Estimated by a model fitted to DFT

Fm-3m BaF2(110) on Pm-3m BaZrO3(100) / ML-r²SCAN+rVV10 / ideal work of separation (W_sep) 1.3 J m-2
Ta(110) on TiO2(001) (brookite structure) / ML-r²SCAN+rVV10 (remark: this method failed a lab check: a work of adhesion's change between two substrates) / separation work 2.6 J m-2